Surrogate-model predictions

cubic CoO(100) deposited on cubic NaBr(100)
functional: ML-estimated r²SCAN+rVV10
ideal work of separation: 0.43 J m⁻²

monoclinic As₂Te₃(201) deposited on cubic ZnS(110)
functional: ML-estimated r²SCAN+rVV10
ideal work of separation: 0.24 J m⁻²

orthorhombic Pd₃S(001) deposited on orthorhombic ZrSi₂(021)
functional: ML-estimated r²SCAN+rVV10
ideal work of separation: 2.96 J m⁻²

orthorhombic Hf₃AlN(021) deposited on cubic LaMg(110)
functional: ML-estimated r²SCAN+rVV10
ideal work of separation: 2.5 J m⁻²

cubic SrTl(110) deposited on cubic Si(100)
functional: ML-estimated r²SCAN+rVV10
remark: this method failed a lab check: work of separation
ideal work of separation: 2.15 J m⁻²

hexagonal TaSi₂(0001) deposited on rhombohedral BaTiF₆(112̄0)
functional: ML-estimated r²SCAN+rVV10
remark: this method failed a lab check: work of separation
ideal work of separation: 0.76 J m⁻²

Fd-3m LiZn(100) on F-43m GaAs(110)
functional: ML-estimated r²SCAN+rVV10
remark: this method failed a lab check: work of separation
ideal work of separation: 1.18 J m⁻²

cubic Ca(111) deposited on orthorhombic Ti₂Se(010)
functional: ML-estimated r²SCAN+rVV10
ideal work of separation: 1.74 J m⁻²